Within ML-r2SCAN+rVV10, Ca0.47Si0.44Y0.09Ox glass (remark: a learned potential made the glass) is found to have a density of 3.06 g/cm^3.
Within ML-r2SCAN+rVV10, Zr–As–Te glass (30 at.% Zr, 37 at.% As and 33 at.% Te) (remark: a learned potential made the glass) is found to have a density of 5.59 g/cm^3.
Within ML-r2SCAN, glassy Co–Zr–Fe–B (60 at.% Co, 19 at.% Zr, 13 at.% Fe and 8 at.% B) (remark: a learned potential made the glass) is found to have a density of 7.96 g/cm^3.
Within ML-r2SCAN, Fe–Sr–Te glass (75 at.% Fe, 12 at.% Sr and 13 at.% Te) (remark: a learned potential made the glass) is found to have a density of 6.37 g/cm^3.
amorphous Mo73P19Zr8 was studied in ML-r2SCAN (remark: a learned potential made the glass), where its density equals 8.73 g/cm^3.
Zr-Si-O-N glass (cation ratio Zr:Si = 80:20, N/(N+O) = 0.48) was studied in ML-r2SCAN+rVV10 (remark: a learned potential made the glass), where its density equals 5.15 g/cm^3.
amorphous S13Se87 was studied in ML-r2SCAN+rVV10 (remark: a learned potential made the glass), where its density equals 3.91 g/cm^3.
amorphous Ge22In43Se28S7 was studied in ML-r2SCAN+rVV10 (remark: a learned potential made the glass), where its density equals 5.71 g/cm^3.